| Crystal | Space group | Case | Theory | Remark | Result |
|---|---|---|---|---|---|
| YIn0.75Al0.25O3/Pb0.5Sr0.5TiO3 on a (001) Ba0.5Sr0.5Zr0.25Hf0.75O3 substrate | - | - | an ML model of a dielectric-dependent hybrid + spin-orbit coupling | this method failed a lab check | valence band step from the second layer to the first layer -0.8 eV |
| LiAg6Cd | P4/mmm | - | ML-DFT (r2SCAN) | - | direction-averaged coefficient of linear thermal expansion (CLTE) at 300 K 22 ppm/°C |
| amorphous SiO2-Y2O3-B2O3-Al2O3 (14 mol% Y2O3, 13.3 mol% B2O3 and 12.6 mol% Al2O3, balance SiO2) | - | - | ML-r²SCAN+rVV10 | a learned potential made the glass | E-modulus 76 GPa |
| BaSe5Si2 | I-42d | - | ML-DFT (r2SCAN) | - | formation enthalpy -1.0 eV atom⁻¹ |
| interface between a-Ti0.8In0.2O1.9 and 1L-MoS2 | - | - | ML-r²SCAN with hybrid band edges | a learned potential made the glass; this method failed a lab check | conduction band step from the semiconductor to the insulator 0.6 eV |
| amorphous Sn0.83Zn0.17O1.83 | - | - | ML-r²SCAN with HSE06's shift | a learned potential made the glass; this method failed a lab check | estimated Tauc-plot optical bandgap 2.1 eV |
| (001) InNaTe2 surface | I4/mcm | from the bulk band edges | ML-hybrid DFT (HSE06) | - | ionization energy 4.7 eV |
| Hf3MnO4 | Pmm2 | - | ML-DFT (r2SCAN) | - | modulus of rigidity 97 GPa |
| (100) B2CaH8 surface | Pbcn | from the bulk band edges | ML-hybrid DFT (HSE06) | - | ionization energy 8.6 eV |
| O3TiZn | R-3 | substitutional aluminum impurity at the titanium site (Al_{Ti}) | ML-r²SCAN with HSE06 band edges | further charges may be stable | (0/1-) defect level above the top of the valence band 0.9 eV |
| H4HfV2 | I41/a | - | ML-DFT-PBEsol | - | B0 190 GPa |
| AlBiInSrTi12 | Pm-3 | - | ML-DFT (r2SCAN) | - | plasma energy ħω_p 1.7 eV |